SrSc2O4 [Pccn]
functional: ML-r²SCAN0
static dielectric constant: 16.8

Rb<sub>2</sub>InAlSn<sub>4</sub> [P-1]
functional: ML-r²SCAN
isotopically pure average lattice thermal conductivity at 300 K (r2SCAN, BTE): 0.81 W/(m K)

Ba2ZnO3 [Immm], at 300 K
functional: ML-r²SCAN
isotope-pure lattice thermal conductivity (LTC): 3.13 W/(m K)

Ti3RhIr2 [Cmmm]
functional: ML-r²SCAN
unscreened plasma frequency: 4.81 eV

B-ended aluminium diboride-type ZrB<sub>2</sub> (0001) covered by Rh (001)
functional: ML-r²SCAN+rVV10
remark: this method failed a lab check
work of separation (WoS): 5.79 J m-2

MnZrSe3 [Pnma], (013) surface
functional: ML-r²SCAN
surface energy σ: 0.39 J m-2

glassy (Ga<sub>2</sub>O<sub>3</sub>)<sub>0.471</sub>(SnO<sub>2</sub>)<sub>0.529</sub>
functional: ML-r²SCAN+rVV10
remark: a learned potential made the glass
Young's modulus (Y): 129 GPa

monolayer WSe2 on ZrSiS
functional: ML-r²SCAN+rVV10
unrelaxed work of adhesion: 0.31 J m-2

InAsTe<sub>3</sub> [R3m]
functional: ML-r²SCAN
B<sub>0</sub>: 27.1 GPa

Sc-doped Al at 700 K
functional: ML-r²SCAN
grain boundary segregation free energy: -0.37 eV

LuHf2Cu2Al [Cmmm]
functional: ML-r²SCAN
r2SCAN plasma frequency: 3.29 eV

Rb3AgOsPdBr10 [Cm]
functional: ML-r²SCAN+rVV10
m<sub>h</sub>*: 2.08 m_e

NaAlO2 [R-3m]
functional: ML-r²SCAN, quasi-harmonic to first order
r²SCAN orientation-averaged coefficient of linear thermal expansion at 300 K: 11.5 ppm/K

HfMg<sub>4</sub>Ti<sub>3</sub>N<sub>8</sub> [Pnnm], migration of the Mg interstitial, ion charge: 2, path: the easiest
functional: ML-HSE06 on a learned potential's paths
migration barrier: 0.73 eV

Ta3YP [Cmcm], (011) surface
functional: ML-r²SCAN
surface energy σ: 2.04 J m-2

Ta (100)/ScAlCO (01-12) interface
functional: ML-r²SCAN+rVV10 with HSE06 band edges
remark: this method failed a lab check
electron injection barrier: 0.39 eV

a-SiO<sub>2</sub>/a-HfO<sub>2</sub> (oxide layer: 75% Ca + 25% Cs)
functional: ML-r²SCAN
remark: a learned potential made the glass; this method failed a lab check; the HfO2 is largely crystalline
V<sub>t</sub> shift: -1.199 V

HfAl3 on β-Ga2O3(001)
functional: ML-r²SCAN
interfacial energy σ: -1.90 J m-2

Zr3V2As4O17F8 [Pbcn], (010) surface
functional: ML-r²SCAN+rVV10
VBM depth below vacuum: 8.69 eV

glassy (SnO<sub>2</sub>)<sub>0.764</sub>(ZnO)<sub>0.147</sub>(Na<sub>2</sub>O)<sub>0.047</sub>(SiO<sub>2</sub>)<sub>0.042</sub>
functional: ML-r²SCAN with HSE06's shift
remark: a learned potential made the glass; this method failed a lab check
estimated optical band gap (Tauc): 2.36 eV

ThTe2As2 [Pnma], (011) surface
functional: ML-r²SCAN
surface energy σ: 0.29 J m-2

Ba5SrCa2 [Pmc21], Ba and Ca on each other's sites, charge: 0
functional: ML-r²SCAN
total energy change on exchanging the positions of two nearby atoms: -0.11 eV

Ba<sub>0.5</sub>Ca<sub>0.5</sub>Hf<sub>0.25</sub>Ti<sub>0.75</sub>O<sub>3</sub>/Ba<sub>0.5</sub>Pb<sub>0.5</sub>Hf<sub>0.25</sub>Ti<sub>0.75</sub>O<sub>3</sub>, (001) orientation, at the in-plane lattice constant of PbTiO<sub>3</sub>
functional: an ML model of a dielectric-dependent hybrid + spin-orbit coupling
remark: this method failed a lab check
valence band step from Ba<sub>0.5</sub>Pb<sub>0.5</sub>Hf<sub>0.25</sub>Ti<sub>0.75</sub>O<sub>3</sub> to Ba<sub>0.5</sub>Ca<sub>0.5</sub>Hf<sub>0.25</sub>Ti<sub>0.75</sub>O<sub>3</sub>: -0.88 eV

glassy (TeO<sub>2</sub>)<sub>0.617</sub>(B<sub>2</sub>O<sub>3</sub>)<sub>0.235</sub>(PbO)<sub>0.148</sub>
functional: ML-r²SCAN+rVV10
remark: a learned potential made the glass
Young's modulus (Y): 41.4 GPa

Zn(0001) on BaO-ended BaTiO3(001) (cubic perovskite structure)
functional: ML-r²SCAN+rVV10 with HSE06 band edges
electron injection barrier: 1.05 eV

Ca<sub>2</sub>Cd<sub>3</sub>TeS<sub>4</sub> [I-4m2], V<sub>Te</sub> defect, in the growth that favours it most
functional: ML-r²SCAN+rVV10 with HSE06 band edges
remark: further charges may be stable
defect formation energy at mid-gap: 0.82 eV

ZrHf<sub>6</sub>Pt<sub>7</sub>Ge<sub>7</sub> [R3], V<sub>Hf</sub> (q = 0) defect, Hf-rich
functional: ML-r²SCAN
E<sub>f</sub>: 4.90 eV

Fe<sub>5</sub>Ge<sub>2</sub>B(11-23) surface [R3]
functional: ML-r²SCAN
DFT-r2SCAN OH adsorption energy: -0.84 eV

Ba<sub>2</sub>ZnWO<sub>6</sub> [P2<sub>1</sub>/c]
functional: ML-r²SCAN
remark: without LO-TO splitting
top zone-centre optical mode: 825 cm⁻¹

Nd3ZnSi2Rh5O17 [P2]
functional: ML-r²SCAN
static dielectric constant: 15.2

Ca<sub>2</sub>MgMoO<sub>6</sub> [P-1], La<sub>Ca</sub> defect, in the growth that favours it most
functional: ML-r²SCAN with HSE06 band edges
remark: further charges may be stable
defect formation energy at mid-gap: -1.38 eV

Pd<sub>3</sub>Mg [I4/mmm], pair of Mg_Pd and Pd_Mg antisite defects, charge: 0
functional: ML-r²SCAN
total energy change on exchanging the positions of two nearby atoms: 0.48 eV